Estimates, from a fitted model

Columns: ML-estimated Debye temperature θ_D [kelvins]; ML-estimated shear modulus [GPa]; ML-estimated Young's modulus E [GPa]; ML-estimated bulk modulus [gigapascals]; ML-estimated average atomic volume [Å³]
TmSi2Ru: 357 70 181 150 16.67
Lu7 O2 Sb2: 226 47.9 121 100 21.1
Li0.2Cu1.8ZnSnS4: 308 28.1 73 68 20.0
O3 Rh1 Sr1: 412 61 159 170 12.10
K2Ba3As3: 179 14.2 35.7 27 35.4
Cu1 O3: 329 25.3 63 30 11.78
Cd2 S4 Sn1: 225 19.0 51 49 23.5
La0.99Ce0.01Cl3: 236 15.9 41.6 38 26.7